- Bi12YCa3 (Cmcm): ML-r²SCAN+rVV10 plasma frequency 4.59 eV
- amorphous Fe87Sc13 oxide: ML-r²SCAN (remark: a learned potential made the glass) static dielectric constant 16.1
- Zn3Y2O6 (P21/m): ML-r²SCAN hole mass 2.03 m_e
- Rh(111) on a N-terminated TaN(10−12) (tungsten carbide structure) substrate: ML-r²SCAN+rVV10 (remark: this method failed a lab check) work of separation 2.77 J/m²
- Mo4Fe6VAlO22 (Imma): ML-r²SCAN+U and HSE06 static dielectric constant 18.7
- Na5NiCo3Pt(100) surface (P2_1): ML-r²SCAN work function 2.48 eV
- Hg4AgGa2LiS8 (P-1): ML-r²SCAN+rVV10 shear modulus 15.5 GPa
- Al0.5In0.5As/Al0.75Ga0.25As0.4375Sb0.5625 interface, coherently strained to (001)-oriented InP: ML-HSE06 with spin–orbit coupling (remark: this method failed a lab check) hole barrier from the first layer into the second -0.44 eV